Surrogate-model predictions

ML-estimated r²SCAN+rVV10 run on hexagonal BeO (112̄0) on top of cubic Xe (110) finished: work of separation W_sep = 0.13 J/m^2
ML-estimated r²SCAN+rVV10 run on monoclinic MoTe₂ (001) on top of orthorhombic Ca₃GeO (121) (remark: this method failed a lab check: work of separation) finished: work of separation W_sep = 0.83 J/m^2
ML-estimated r²SCAN+rVV10 run on I-42d CuInS2(110) on F-43m ZnSe(110) finished: work of separation W_sep = 1.16 J/m^2
ML-estimated r²SCAN+rVV10 run on hexagonal CuS (0001) on top of cubic TmMg (110) finished: work of separation W_sep = 3.42 J/m^2
ML-estimated r²SCAN+rVV10 run on fcc Cu (100) on top of stannite-type Ag₂ZnSnS₄ (103) (remark: this method failed a lab check: work of separation) finished: work of separation W_sep = 1.85 J/m^2
ML-estimated r²SCAN+rVV10 run on hexagonal MnSb (101̄0) on top of tetragonal Ta₃B₂ (100) finished: work of separation W_sep = 2.99 J/m^2
ML-estimated r²SCAN+rVV10 run on Pmn21 AgCd2GaS4(010) on P-3m1 Mg3Sb2(10-11) finished: work of separation W_sep = 0.63 J/m^2
ML-estimated r²SCAN+rVV10 run on cubic YH₂ (111) on top of palmierite-type Sr₃V₂O₈ (0001) (remark: this method failed a lab check: work of separation) finished: work of separation W_sep = 0.57 J/m^2
ML-estimated r²SCAN+rVV10 run on trigonal AlPO₄ (101̄0) on top of hexagonal BaNiO₃ (101̄0) finished: work of separation W_sep = 0.97 J/m^2
ML-estimated r²SCAN+rVV10 run on Cd(0001) on PdSi(011) (MnP structure) (remark: this method has passed no lab check, and failed one on pairs that react) finished: work of separation W_sep = 1.58 J/m^2
ML-estimated r²SCAN+rVV10 run on α-CaF₂ (110) on top of Nowotny–Juza LiZnN (110) finished: work of separation W_sep = 0.99 J/m^2
ML-estimated r²SCAN+rVV10 run on cubic LaMg (110) on top of hexagonal AuSn (101̄1) finished: work of separation W_sep = 2.34 J/m^2
ML-estimated r²SCAN+rVV10 run on Fm-3m Al(111) on F-43m CdSe(111)A (remark: this method failed a lab check: work of separation) finished: work of separation W_sep = 0.76 J/m^2
ML-estimated r²SCAN+rVV10 run on orthorhombic Ru₂Si (010) on top of tetragonal BaWO₄ (112) (remark: this method failed a lab check: work of separation) finished: work of separation W_sep = 0.86 J/m^2
ML-estimated r²SCAN+rVV10 run on tetragonal Ta₃B₂ (111) on top of cubic InP (110) (remark: this method failed a lab check: work of separation) finished: work of separation W_sep = 2.78 J/m^2
ML-estimated r²SCAN+rVV10 run on cubic LaTe (100) on top of hexagonal BeO (112̄0) (remark: this method failed a lab check: work of separation) finished: work of separation W_sep = 0.54 J/m^2